# Neural-network predictions for known or invented materials (not calculations)

formula & space group & case & method & remark & result \\
\hline
Fm-3m BaSe(100) on Pm-3m CsHgF3(110) & - & - & ML-r2SCAN+rVV10 with HSE06 band edges & - & VBM of BaSe relative to CsHgF₃ 1.72 eV \\
Zr₂Ti₃V₃Co₅B₃₀Mo₂ & P1 & - & ML-r2SCAN, quasi-harmonic to first order & - & average linear CTE at room temperature (r2SCAN) 6.0 ×10⁻⁶ K⁻¹ \\
Mo₂B(101)/rhombohedral BaTiO₃(112̄0) interface & - & - & ML-r2SCAN+rVV10 & this method failed a lab check & interfacial work of separation 1.89 J/m² \\
AlGaN₂(0001) contacted by Ag₃In & - & - & ML-r2SCAN & - & energy per unit interface area 1.30 J/m² \\
IrTe₂/ML phosphorene contact & - & - & ML-r2SCAN+rVV10 with HSE06 band edges & this method failed a lab check & barrier height ΦBn 1.07 eV \\
Ba₂SnAs₂(001) surface & P2₁/c & from the bulk band edges & ML-r2SCAN+rVV10 & - & VBM depth below vacuum 3.27 eV \\
Nb(110)/ThO₂(110) interface & - & - & ML-r2SCAN+rVV10 & this method failed a lab check & interfacial work of separation 1.50 J/m² \\
Ir(001)/InTaO₄(010) interface & - & - & ML-r2SCAN+rVV10 & this method failed a lab check & interfacial work of separation 1.79 J/m² \\
Ba₂BiInSe₅ & Cmc2₁ & nitrogen-on-selenium substitution, in the growth that favours it most & ML-r2SCAN+rVV10 with HSE06 band edges & further charges may be stable & formation energy (EF = Eg/2) 3.21 eV \\
Sc₂NbNi₉ & P6₃/mmc & - & ML-r2SCAN & - & bulk modulus B0 185 GPa \\
Ni₅Se₂S₃ & Pmmn & - & ML-r2SCAN+rVV10 & - & formation energy -0.36 eV per atom \\
Ti₃AlInS₆(112) surface & P1 & - & ML-r2SCAN+rVV10 & - & work function φ 4.56 eV \\
Fr₅NbS₄H₂ & Amm2 & - & ML-r2SCAN+rVV10 & - & hole effective mass mp* 5.3 m_0 \\
La₂Pb₅In₃ & P6₃/mmc & - & ML-r2SCAN & - & formation energy -0.38 eV per atom \\
Sr6Sn5Ga & Cmmm & - & ML-r2SCAN & - & modulus of rigidity 22.0 GPa \\
LiGa(111)/ZrSe₃(001) interface & - & - & ML-r2SCAN+rVV10 & this method failed a lab check & interfacial work of separation 0.98 J/m² \\